NbMoSe4 in P-6m2 / ML-r²SCAN+rVV10 / Drude plasma frequency 1.41 eV
Al7Ge4SbPtO3 in I4mm / ML-r²SCAN+rVV10 / Drude plasma frequency 2.83 eV
Hf7ZrV8Ga16 in P-31m / ML-r2SCAN meta-GGA / intraband plasma energy at the r2SCAN level 1.86 eV
Sr4AlGe3 in Pmm2 / ML-r2SCAN meta-GGA / Drude plasma frequency 2.14 eV